Estimated by a model fitted to DFT

Pd7Se2(10-1) (P21/c)/CaO(100) (Fm-3m) by ML-predicted r²SCAN+rVV10 (remark: this method failed a lab check: work of separation) → interface separation energy 1 J/m²